Estimates for ideal, clean interfaces

Task: estimate the ML-estimated r2SCAN+rVV10 result for a PbI$_2$(0001) [P6$_3$mc]/Mg$_2$Sn(111) [Fm$\bar{3}$m] stack.
Answer: ideal work of separation 0.35 J/m²

Q: What does ML-estimated r2SCAN+rVV10 give for a SrTl(110) [Pm$\bar{3}$m]/SrY$_2$O$_4$(001) [Pnma] stack (remark: this method failed a lab check: work of separation)?
A: The ideal work of separation is 1 J/m².

Task: estimate the ML-estimated r2SCAN+rVV10 result for an AgAlS$_2$(101) [I$\bar{4}$2d]/ZnGeAs$_2$(100) [I$\bar{4}$2d] stack.
Answer: ideal work of separation 0.86 J/m²

Q: What does ML-estimated r2SCAN+rVV10 give for a Sm(0001) [P6$_3$/mmc]/SrCeN$_2$(10$\bar{1}$4) [R$\bar{3}$m] stack (remark: this method failed a lab check: work of separation)?
A: The ideal work of separation is 1.79 J/m².

Task: estimate the ML-estimated r2SCAN+rVV10 result for a FeAs$_2$(010) [Pnnm]/Ca$_2$Al$_2$O$_5$(010) [Ima2] stack.
Answer: ideal work of separation 1.06 J/m²

Task: estimate the ML-estimated r2SCAN+rVV10 result for Fm-3m TiC(100) on P-62m Pt2Ge(10-10).
Answer: ideal work of separation 3.1 J/m²

Q: What does ML-estimated r2SCAN+rVV10 give for a Pt(110) [Fm$\bar{3}$m]/Rh(111) [Fm$\bar{3}$m] stack?
A: The ideal work of separation is 4.13 J/m².

Q: What does ML-estimated r2SCAN+rVV10 give for a Bi$_{12}$SiO$_{20}$(110) [I23]/HfS$_3$(001) [P2$_1$/m] stack?
A: The ideal work of separation is 0.29 J/m².